Approximate values from a learned model (not calculations)

- Ir₄PdIn₅ (P4/mmm): ML-DFT (r2SCAN) room-temperature resistivity 10.2 uOhm cm
- Mn₂CoGe (Imm2): ML-DFT (r2SCAN) room-temperature resistivity 78 uOhm cm
- Au2CSe (P-1): ML-DFT-PBEsol room-temperature resistivity 29.3 uOhm cm
- Zn₆SiNi₆Ge₂Ir₃ (P6̄): ML-DFT (r2SCAN) room-temperature resistivity 22.1 uOhm cm
- EuAg₅ (P6/mmm): ML-DFT-PBEsol room-temperature resistivity 8.5 uOhm cm
- Nd₂PdPb (Pnma): ML-DFT (r2SCAN) room-temperature resistivity 138 uOhm cm
- YCu₆Si₆ (P6/mmm): ML-DFT-PBEsol room-temperature resistivity 16.0 uOhm cm
- La₂Al₃Co₂Cu₈ (R3̄m): ML-PBEsol+SOC room-temperature resistivity 55 uOhm cm